Rough figures, taken from calculations and perturbed at random.

In approximate dielectric-dependent hybrid+SOC, the conduction band step from KTa0.75Sb0.25O3 to Sr0.5Ca0.5SnO3 associated with KTa0.75Sb0.25O3/Sr0.5Ca0.5SnO3 on SrTiO3(001) (remark: this method failed a lab check: barrier for electrons) is 0.55 eV.
The approximate r2SCAN value of the metastable transition level ε(−1/−2) measured from the VBM for a Mg–F defect pair (Mg_Si–F_i) in 4H-silicon carbide is 1.86 eV.
Next is substitutional Be on Ge or Si sites at the Si0.5Ge0.5/Si(110) interface (1.19×10¹⁴ per cm²) (remark: the alloy is an ordered stand-in), where approximate HSE06 puts the segregation energy E_seg from the Si0.5Ge0.5 interior at about 0.1 eV.
For reference, the approximate r2SCAN ΔE relative to the closest pair (lowest found, q = 0, d = 3.21 Å) for a C–P defect pair (C_N–P_Si) in disilicon dinitride oxide (Cmc2_1) is about 0.92 eV.
The approximate r2SCAN data give the transition level ε(0/−2) measured from the VBM for Si on Al's site next to Zn on Al's site in wurtzite AlN (P63mc) (remark: at or just beyond a band edge in HSE06) as about 5.32 eV.
Our approximate r2SCAN estimate of the partition energy in Al0.25Ga0.75N relative to GaN for Si substituting for Al or Ga at the Al0.25Ga0.75N/GaN(0001) interface (2.85×10¹⁴ per cm²) is about 0.1 eV.
If you need the complex binding energy (positive means attraction) for neutral pair from neutral constituents for a P–vacancy defect pair (P_Si–Vac_Si) in β-silicon nitride (remark: the host may rearrange around P_Si–v_Si(0); P_Si–v_Si can rearrange into a lower defect; v_Si can rearrange into a lower defect), approximate HSE06 gives 4.73 eV.
The approximate HSE06 functional places the transition level ε(+2/+1) measured from the VBM for Be on Al's site next to a vacancy of N in wurtzite AlN (P63mc) at about 1.68 eV.
Result for Mo0.5W0.5S2 on PtSe2 (remark: this method failed a lab check: barrier for holes), approximate r2SCAN+rVV10 with HSE06 band edges level, valence band step from Mo0.5W0.5S2 to PtSe2: 0.3 eV.
In the approximate HSE06 description of Li on Zn's site next to Si on Zn's site in wurtzite ZnO (P63mc) (remark: a level of Li_Zn(0) may be missing; Li_Zn probably holds its hole too weakly here), the complex binding energy (positive means attraction) for neutral pair from neutral constituents is about 3.48 eV.
The approximate HSE06 number for the complex binding energy (positive means attraction) for neutral pair from neutral constituents of an As–N defect pair (As_Si–N_Si) in diamond cubic silicon is 2.2 eV.
Method: approximate HSE06; property: complex binding energy (positive means attraction) for E_F at the CBM; structure: a C–Ga defect pair (C_O–Ga_Hf) in ordered Hf0.5Zr0.5O2 (Pc, an ordered alloy) (remark: some electrons of Ga_Hf(-3) may be the host's own; the host may rearrange around Ga_Hf(-3)); value: -0.20 eV.
Density functional theory with approximate PBE0 puts the complex binding energy (positive means attraction) for (Ga_Al–Ti_Al)• from Ga_Al× + Ti_Al• for a Ga–Ti defect pair (Ga_Al–Ti_Al) in wurtzite aluminum nitride at -0.1 eV.
Entry for Al on Si's site next to La on Zr's site in ZrSiO4 (I41/amd): approximate PBE0 complex binding energy (positive means attraction) for (Al_Si–La_Zr)′ from Al_Si× + La_Zr′ = about -0.07 eV.
At the approximate r2SCAN+rVV10 with HSE06 band edges level, the hole barrier height for the TaN (11-20) (P-62m)/orthorhombic As2O5 (100) interface (remark: this method failed a lab check: a barrier's change between two metals on one substrate) is 4.01 eV.
